crystal & symmetry & functional & remark & result \\
\hline
Ti$_2$Se$_3$S$_3$ & Pc, #7 & ML-HSE & - & electronic permittivity 9.4 \\
yttrium monosulfide on aluminum nitride (10$\bar{1}$0) & - & ML-r²SCAN with HSE06 band edges & this method failed a lab check & electron barrier 2.14 eV \\
a-Si-Al-O-N (cation ratio Si:Al = 67:33, N/(N+O) = 0.22) & - & an ML model of a learned potential & - & density 2.60 g/cm³ \\
amorphous Al49Si31Ta20 oxide & - & ML-HSE & a learned potential made the glass & estimated gap with tail states 5.04 eV \\
BiReNSe$_2$ & P4/nmm, #129 & ML-r²SCAN+rVV10 & - & energy of formation -0.23 eV per atom \\
In$_3$Zn$_2$ & P$\bar{3}$m1, #164 & ML-r²SCAN+rVV10 & - & energy of formation 0.06 eV per atom \\
a-Ge–Te–Se (28 at.% Ge, 5 at.% Te and 67 at.% Se) & - & ML-r²SCAN & a learned potential made the glass & static dielectric constant 8.3 \\
a-MgGeO$_x$ (Mg:Ge = 55:45) & - & ML-r²SCAN+rVV10 & a learned potential made the glass & density 3.93 g/cm³ \\